At the ML-r²SCAN level, RaSr2Pt6S9 [C2/m] (remark: without LO-TO splitting) shows a maximum zone-center phonon frequency (no LO-TO splitting) of 427 cm-1.